Estimates for ideal, clean interfaces

crystal & functional & remark & interfacial work of separation [J m⁻²] \\
\hline
film of hexagonal TiSe (10-10) on cubic PbS (100) & surrogate r2SCAN+rVV10 & this method failed a lab check: work of separation & 0.26 \\
P63/mmc Hf(10-10) on I-42d CuGaTe2(103) & surrogate r2SCAN+rVV10 & this method failed a lab check: work of separation & 2.44 \\